Machine-learning estimates for real and hypothetical materials (not first-principles results).

film of Si0.8Hf0.2O2 on Si
functional: ML-r2SCAN with hybrid band edges
remark: a learned potential made the glass; this method failed a lab check
conduction-edge offset (insulator relative to the semiconductor): 2.69 eV

non-crystalline Zr–Ta (72 at.% Zr and 28 at.% Ta)
functional: ML-r²SCAN
remark: a learned potential made the glass
formation energy E_f: 0.18 eV/atom

monoclinic Ag2SbPS4 (010) (Cm, monoclinic), from the bulk band edges
functional: ML-r2SCAN+rVV10
VBM depth below vacuum: 5.73 eV

orthorhombic KAgZn2As2Se6 (I222, orthorhombic)
functional: ML-r²SCAN
formation energy: -0.55 eV/atom

MgHgZn2Se4 (I-42m), Li on Zn's site
functional: ML-r2SCAN+rVV10 with HSE06 band edges
remark: further charges may be stable
(+1/0) CTL above the VBM: 0.12 eV

rhombohedral Ca2YVO6 (R3, rhombohedral)
functional: ML-r²SCAN
remark: without LO-TO splitting
highest optical phonon frequency at Γ: 737 cm⁻¹

β-Ga2O3/β-Al1.25In0.5Ga0.25O3 (substrate: β-In0.25Ga1.75O3(−201))
functional: an ML model of a dielectric-dependent hybrid + SOC
remark: this method failed a lab check
VBO (first layer relative to the second layer): 0.00 eV

monoclinic CsBiP2S6 (P21, monoclinic)
functional: ML-r2SCAN+rVV10
bulk modulus B0: 19.1 GPa

Hf3Sn/Al2O3 gate stack
functional: ML-r²SCAN
remark: a learned potential made the glass; this method failed a lab check
effective work function: 3.79 eV

triclinic Rb6TiCu9O9 (P1, triclinic)
functional: ML-r2SCAN+U
valence-band hole effective mass: 7.8 m_e

AlSrOx glass (Al:Sr = 66:34)
functional: ML-r²SCAN
remark: a learned potential made the glass
static relative permittivity: 9.8

rhombohedral Ir3Te8 (02-21) (R-3, rhombohedral)
functional: ML-RPBE
carbon adsorption energy calculated with the RPBE functional: 3.47 eV

orthorhombic Sr2Ir2Al (101) (Immm, orthorhombic)
functional: ML-r²SCAN
surface energy γ: 0.94 J m-2

R-3m KLaTe2 (10-14) on top of P42/nmc ZrO2 (001), lattice match 2
functional: ML-r2SCAN+rVV10 with HSE06 band edges
VBO (film relative to the substrate): 3.70 eV

Pm-3m PrCd(100) on Pm-3m BaZrO3(110), fit 2
functional: ML-r2SCAN+rVV10
remark: this method failed a lab check
work of separation W_sep: 1.65 J m-2

amorphous SiO2/HfO2 with an oxide layer of 50% Mg and 50% Te
functional: ML-r²SCAN
remark: a learned potential made the glass; this method failed a lab check; the HfO2 is largely crystalline
ΔVth: -0.524 V